# Estimates from a network trained on simulations

Crystal	Symmetry	Case	Method	Remark	(+/0) thermodynamic transition level above the valence band edge [eV]
TiSi6GeO16	P3221	O interstitial	ML-r2SCAN with HSE06 band edges	further charges may be stable	1.27